Mg3Ga/a-HfO2 interface by ML-r2SCAN (remark: a learned potential made the glass; this method failed a lab check) -> EWF 3.28 eV
Sb3Te (Cmcm), (1 3 0) surface plane by ML-r2SCAN+rVV10 -> surface energy γ 0.34 J/m²